According to ML-r²SCAN+rVV10, rhombohedral H4 Mo1 Rb2 S10 W1 (R-3m) (temperature: 300) has an average lattice thermal conductivity κ_L at 300 K without isotope scattering (Boltzmann transport equation, r2SCAN) of 0.6 W m-1 K-1. According to ML-r2SCAN meta-GGA, TmAgHg2SeS3 (Cm) (temperature: 300) has an average lattice thermal conductivity κ_L at 300 K without isotope scattering (Boltzmann transport equation, r2SCAN) of 0.5 W m-1 K-1. At the ML-r²SCAN+U level, triclinic F6 Fe1 Ge1 (P-1) (at 300 K) shows a lattice thermal conductivity without isotope scattering of 4 W m-1 K-1. At the ML-r2SCAN meta-GGA level, orthorhombic F7 In1 Pd2 (Pmmm) (at 300 K) shows a lattice thermal conductivity without isotope scattering of 4 W m-1 K-1.